Surrogate-model predictions

I4/mmm Bi2O2Se(103) on Ia-3 Mg3P2(110) | ML-predicted r2SCAN+rVV10 | work of separation W_sep: 1.3 J/m2
cubic ZrRh₃ (100) grown on cubic Cu₃VS₄ (100) | ML-predicted r2SCAN+rVV10 (remark: this method failed a lab check: work of separation) | work of separation W_sep: 2.1 J/m2
rhombohedral As (0001) grown on tetragonal HgI₂ (001) | ML-predicted r2SCAN+rVV10 (remark: this method failed a lab check: work of separation) | work of separation W_sep: 0.2 J/m2
orthorhombic NiGe (001) grown on cubic LuPd (110) | ML-predicted r2SCAN+rVV10 | work of separation W_sep: 2.6 J/m2
cubic SrHg (110) grown on tetragonal KInTe₂ (211) | ML-predicted r2SCAN+rVV10 (remark: this method failed a lab check: work of separation) | work of separation W_sep: 0.9 J/m2
Ni (111)–Ti₂N (101) interface | ML-predicted r2SCAN+rVV10 (remark: this method has passed no lab check, and failed one on pairs that react) | work of separation W_sep: 3.6 J/m2
orthorhombic Sc₂Te₃ (001) grown on orthorhombic PbZrO₃ (100) | ML-predicted r2SCAN+rVV10 | work of separation W_sep: 0.7 J/m2
Pm-3m PaIr3(100) on P-3m1 CaMg2Bi2(0001) | ML-predicted r2SCAN+rVV10 (remark: this method failed a lab check: work of separation) | work of separation W_sep: 2.7 J/m2
Pm-3m ScAl3(100) on P63/mmc Nb4AlC3(0001) | ML-predicted r2SCAN+rVV10 | work of separation W_sep: 3.9 J/m2
hexagonal WC (10-10) grown on zinc-blende ZnTe (110) | ML-predicted r2SCAN+rVV10 (remark: this method failed a lab check: work of separation) | work of separation W_sep: 1 J/m2
CuAu (101)–Ti-ended Ti₃AlC₂ (0001) interface | ML-predicted r2SCAN+rVV10 (remark: this method has passed no lab check, and failed one on pairs that react) | work of separation W_sep: 4 J/m2
face-centered cubic Ag (110) grown on monoclinic Bi₂O₃ (10-1) | ML-predicted r2SCAN+rVV10 (remark: this method failed a lab check: work of separation) | work of separation W_sep: 0.6 J/m2
InSe (0001) (P-6m2) grown on orthorhombic BaCu₂Se₂ (101) | ML-predicted r2SCAN+rVV10 | work of separation W_sep: 0.2 J/m2
kagome CoSn (0001) grown on B₂₇-TiB (001) | ML-predicted r2SCAN+rVV10 | work of separation W_sep: 4.5 J/m2
tetragonal Hf₃Te₂ (001) grown on hexagonal CdSe (11-20) | ML-predicted r2SCAN+rVV10 (remark: this method failed a lab check: work of separation) | work of separation W_sep: 0.3 J/m2
Fm-3m Au(110) on Fm-3m KCl(110) | ML-predicted r2SCAN+rVV10 (remark: this method failed a lab check: work of separation) | work of separation W_sep: 0.5 J/m2
cubic HoTl (111) grown on rhombohedral MgB₉N (0001) | ML-predicted r2SCAN+rVV10 (remark: this method failed a lab check: work of separation) | work of separation W_sep: 2.8 J/m2
orthorhombic Ni₃B (001) grown on tetragonal Y₂BiO₂ (001) | ML-predicted r2SCAN+rVV10 | work of separation W_sep: 3.2 J/m2
I4/mmm MoSi2(001) on I41md TaAs(001) | ML-predicted r2SCAN+rVV10 | work of separation W_sep: 4.4 J/m2
cubic CoAl (110) grown on cubic MgAu (111) | ML-predicted r2SCAN+rVV10 | work of separation W_sep: 2.5 J/m2
Pt3Sn(111) on Ta-ended TaN(10−12) (tungsten carbide structure) | ML-predicted r2SCAN+rVV10 (remark: this method has passed no lab check, and failed one on pairs that react) | work of separation W_sep: 4.5 J/m2
L12 ScRh₃ (100) grown on cubic InAs (100) | ML-predicted r2SCAN+rVV10 (remark: this method failed a lab check: work of separation) | work of separation W_sep: 3.5 J/m2
orthorhombic ScSi (001) grown on tetragonal MnPd (110) | ML-predicted r2SCAN+rVV10 | work of separation W_sep: 2.8 J/m2
α-W (111) grown on hexagonal AlB₂ (10-11) | ML-predicted r2SCAN+rVV10 | work of separation W_sep: 4 J/m2